# Properties predicted by machine learning for known or invented materials

the interface of InAsP (6.25% P) with AlGaSb (18.75% Al) (substrate: GaSb(110)) was studied in ML-HSE06 with spin–orbit coupling (remark: this method failed a lab check), where its CBM of Al₀.₁₈₇₅Ga₀.₈₁₂₅Sb relative to InAs₀.₉₃₇₅P₀.₀₆₂₅ equals 1.07 eV.
Within ML-HSE06 with spin–orbit coupling, Hg0.5Zn0.5S/AlAs0.625P0.375 on GaAs(001) (remark: this method failed a lab check) is found to have a CBM of AlAs₀.₆₂₅P₀.₃₇₅ relative to Hg₀.₅Zn₀.₅S of 0.84 eV.
Within ML-HSE06 with spin–orbit coupling, the interface of In₀.₁₂₅Al₀.₇₅Ga₀.₁₂₅As with HgZnS (25% Hg) (substrate: GaAs(001)) (remark: this method failed a lab check) is found to have a CBM of Hg₀.₂₅Zn₀.₇₅S relative to In₀.₁₂₅Al₀.₇₅Ga₀.₁₂₅As of -0.61 eV.
Within ML-HSE06 with spin–orbit coupling, the interface of InGaAs (31.25% In) with AlGaAs (43.75% Al) (substrate: GaAs(001)) (remark: this method failed a lab check) is found to have a CBM of Al₀.₄₃₇₅Ga₀.₅₆₂₅As relative to In₀.₃₁₂₅Ga₀.₆₈₇₅As of 0.67 eV.
Within ML-HSE06 with spin–orbit coupling, the interface of InGaAs (18.75% In) with In₀.₅₆₂₅Al₀.₀₆₂₅Ga₀.₃₇₅As (substrate: InP(001)) (remark: this method failed a lab check) is found to have a CBM of In₀.₅₆₂₅Al₀.₀₆₂₅Ga₀.₃₇₅As relative to In₀.₁₈₇₅Ga₀.₈₁₂₅As of -0.06 eV.
Within ML-HSE06 with spin–orbit coupling, the interface of In₀.₆₂₅Ga₀.₃₇₅As₀.₆₈₇₅P₀.₃₁₂₅ with InGaSb (12.5% In) (substrate: GaSb(001)) (remark: this method failed a lab check) is found to have a CBM of In₀.₁₂₅Ga₀.₈₇₅Sb relative to In₀.₆₂₅Ga₀.₃₇₅As₀.₆₈₇₅P₀.₃₁₂₅ of 0.64 eV.
In0.3125Ga0.6875Sb/AlAs0.75Sb0.25 on InAs(110) was studied in ML-HSE06 with spin–orbit coupling (remark: this method failed a lab check), where its CBM of AlAs₀.₇₅Sb₀.₂₅ relative to In₀.₃₁₂₅Ga₀.₆₈₇₅Sb equals 0.05 eV.
Within ML-HSE06 with spin–orbit coupling, the interface of ZnMgSe (68.75% Zn) with InGaP (93.75% In) (substrate: InP(110)) (remark: this method failed a lab check) is found to have a CBM of In₀.₉₃₇₅Ga₀.₀₆₂₅P relative to Zn₀.₆₈₇₅Mg₀.₃₁₂₅Se of -0.30 eV.
In0.0625Al0.5625Ga0.375As/In0.5625Al0.125Ga0.3125As on InP(110) was studied in ML-HSE06 with spin–orbit coupling (remark: this method failed a lab check), where its CBM of In₀.₅₆₂₅Al₀.₁₂₅Ga₀.₃₁₂₅As relative to In₀.₀₆₂₅Al₀.₅₆₂₅Ga₀.₃₇₅As equals -0.46 eV.
Within ML-HSE06 with spin–orbit coupling, the interface of AlGaAs (81.25% Al) with InGaP (68.75% In) (substrate: InP(110)) (remark: this method failed a lab check) is found to have a CBM of In₀.₆₈₇₅Ga₀.₃₁₂₅P relative to Al₀.₈₁₂₅Ga₀.₁₈₇₅As of -0.49 eV.
the interface of AlGaAs (81.25% Al) with In₀.₆₂₅Al₀.₃₇₅As₀.₄₃₇₅P₀.₅₆₂₅ (substrate: Cd₀.₆₂₅Mg₀.₃₇₅S(001)) was studied in ML-HSE06 with spin–orbit coupling (remark: this method failed a lab check), where its CBM of In₀.₆₂₅Al₀.₃₇₅As₀.₄₃₇₅P₀.₅₆₂₅ relative to Al₀.₈₁₂₅Ga₀.₁₈₇₅As equals -0.09 eV.
Within ML-HSE06 with spin–orbit coupling, the interface of InGaP (87.5% In) with AlGaAs (12.5% Al) (substrate: InP(001)) (remark: this method failed a lab check) is found to have a CBM of Al₀.₁₂₅Ga₀.₈₇₅As relative to In₀.₈₇₅Ga₀.₁₂₅P of -0.01 eV.
the interface of In₀.₂₅Al₀.₃₁₂₅Ga₀.₄₃₇₅As with InGaP (93.75% In) (substrate: InP(001)) was studied in ML-HSE06 with spin–orbit coupling (remark: this method failed a lab check), where its CBM of In₀.₉₃₇₅Ga₀.₀₆₂₅P relative to In₀.₂₅Al₀.₃₁₂₅Ga₀.₄₃₇₅As equals -0.11 eV.
Within ML-HSE06 with spin–orbit coupling, the interface of GaSb with In₀.₆₈₇₅Al₀.₃₁₂₅As₀.₇₅Sb₀.₂₅ (substrate: In₀.₅Ga₀.₅Sb(001)) (remark: this method failed a lab check) is found to have a CBM of In₀.₆₈₇₅Al₀.₃₁₂₅As₀.₇₅Sb₀.₂₅ relative to GaSb of -0.32 eV.
In0.875Ga0.125As/In0.375Al0.625As on GaAs(110) was studied in ML-HSE06 with spin–orbit coupling (remark: this method failed a lab check), where its CBM of In₀.₃₇₅Al₀.₆₂₅As relative to In₀.₈₇₅Ga₀.₁₂₅As equals 0.68 eV.
Within ML-HSE06 with spin–orbit coupling, the interface of GaAsP (87.5% P) with In₀.₁₂₅Al₀.₃₁₂₅Ga₀.₅₆₂₅As (substrate: InP(110)) (remark: this method failed a lab check) is found to have a CBM of In₀.₁₂₅Al₀.₃₁₂₅Ga₀.₅₆₂₅As relative to GaAs₀.₁₂₅P₀.₈₇₅ of 0.08 eV.